syngenite (K2Ca(SO4)2·H2O) | ML-r2SCAN | low-frequency dielectric constant: 6.35
SrSnMoO6 (P312), (2-1-12) surface, from the bulk band edges | ML-HSE06 | valence band maximum below the vacuum level: 8.30 eV
ErH2/Ge(100) metal-semiconductor junction | ML-r2SCAN | specific interfacial energy: 0.38 J m⁻²
rhombohedral ordered Na0.25Li2.75P (R-3m), Ce on the Li site | ML-HSE06 (remark: further charges may be stable) | (+/0) charge transition level above the VBM: 1.66 eV